- monoclinic SmNb6GaMo5W (C2/m): ML-r2SCAN root mean square (RMS) electron velocity on the Fermi surface 3.33 ×10⁵ m/s
- orthorhombic La7Zn6As3Pt13 (Pmma): ML-r2SCAN root mean square (RMS) electron velocity on the Fermi surface 3.90 ×10⁵ m/s